We used a machine-learned model to estimate what the named method would give for every value below; these are not calculations or measurements. Some random noise has been added.

Surrogate HSE06 | a substitutional Ni atom and the Ge-on-Si substitution side by side in Si (Fd-3m) | binding energy (energy released when two neutral defects form a neutral pair) | about -0.1 eV
For a system consisting of interstitial Pd as a nearest neighbour of the Zr-on-Si substitution in SiGe (F-43m), the surrogate HSE06 neutral-state binding energy is about 1.7 eV.
This section concerns O at an interstitial site next to Br occupying one Si site in SiGe, ordered as zinc blende (the real alloy is random), whose defect-pair binding energy (all species neutral, positive for attraction) in surrogate HSE06 is 1.4 eV.
Within the surrogate r2SCAN approximation, the relaxed work of separation for the interface between Cr(110) and CaF2(111) (fluorite structure) containing Zr at a coverage of 1/2 ML (remark: not checked against measurements) takes the value 1.0 J/m2.
For Sb on a host lattice site at the plane of contact between Be5Au and Si(001) (remark: an idealized interface), the surrogate r2SCAN segregation energy (final minus initial energy as the dopant leaves the semiconductor interior for the best interface site) is -1.2 eV.
